Task: estimate the ML-HSE06 + SOC result for the HgxCd1−xS (x = 0.3125)/HgxMg1−xSe (x = 0.125) heterojunction, pseudomorphic on GaAs(001) (remark: this method failed a lab check).
Answer: valence band offset (Hg0.3125Cd0.6875S relative to Hg0.125Mg0.875Se) 0.12 eV